Surrogate-model predictions

Within surrogate HSE06, O on P's site next to interstitial Li in zinc-blende InP [F-43m] is found to have a binding energy (positive if they attract) (between neutral defects) of 0.58 eV.
Within ML-predicted r2SCAN, Ti migration by the vacancy mechanism in GaSb [F-43m] (zinc-blende, on Ga's site, paired with a vacancy of Ga, charge 0) is found to have a migration barrier of 1.6 eV.
A complex of interstitial Cu and interstitial F in diamond cubic Si was studied in ML-HSE06, where its binding energy (positive if they attract) (Cu_i(+1) + F_i(+1) → Cu_i–F_i(+2)) equals -0.2 eV.
Within ML-estimated HSE06, Hf on Ga's site next to interstitial vanadium (V, which isn't a vacancy) in wurtzite GaN [P63mc] is found to have a binding energy (positive if they attract) (between neutral defects) of 0.59 eV.
Si on O's site next to interstitial H in theta-Al2O3 [C2/m] was studied in ML-estimated HSE06 (remark: shallow levels aren't counted), where its transition level above valence band (+3/+1) equals 2.16 eV.
Within estimated HSE06, a complex of a Ca dopant on a Sn site and interstitial F in rutile SnO2 is found to have a binding energy (positive if they attract) (between neutral defects) of 1.34 eV.
Within ML-HSE06, diffusion of the As_C-V_C complex in 3C-SiC [F-43m, #216] (q = +1) is found to have a migration barrier of 5.69 eV.
Within ML-estimated r2SCAN, interstitial Fe diffusion in polar orthorhombic HfO2 [Pca2_1, #29] (q = 0) is found to have a migration barrier of 1.57 eV.
Within estimated HSE06, a complex of a Si dopant on a S site and interstitial Li in 2H-WS2 [P6_3/mmc, #194] is found to have a binding energy (positive if they attract) (Si_S(0) + Li_i(+1) → Si_S–Li_i(+1)) of 0.25 eV.
Within ML-HSE06, a complex of an Al dopant on an In site and a Sr dopant on an In site in cubic In2O3 (remark: shallow levels aren't counted) is found to have a transition level above valence band (+1/0) of 0.51 eV.
Y on Zr's site next to interstitial Mn in monoclinic ZrO2 [P21/c] was studied in ML-HSE06, where its binding energy (positive if they attract) (Fermi level at the host's own trapped hole's level) equals 0.61 eV.
Within estimated HSE06, As on La's site next to K on La's site in rhombohedral LaAlO3 [R-3c] is found to have a binding energy (positive if they attract) (As_La(+2) + K_La(-1) → As_La–K_La(+1)) of 0.91 eV.